Estimates, from a fitted model

# ML-estimated stiffness coefficient C44 [GPa]; ML-estimated volume per atom [Å³ per atom]; ML-estimated shear modulus [GPa]; ML-estimated Debye temperature [K]
Bi<sub>0.7</sub>Sb<sub>0.3</sub> (R-3m, No. 166), 18.1 34 15.1 140
Mn23In23Ni54, 81 13.9 40.2 270
Br<sub>6</sub>Cs<sub>2</sub>S, 8.5 34 7.0 120
Li0.98Mg0.02, 8.8 21 3.85 310
RbSrF<sub>3</sub>, 16.3 20 21.8 290
Mo<sub>3</sub>Sb<sub>5.99</sub>Te<sub>1.01</sub>, 71 23 62 280
GdO, 72 14.8 82 370
Cl3RbSr, 7.4 33 10.5 200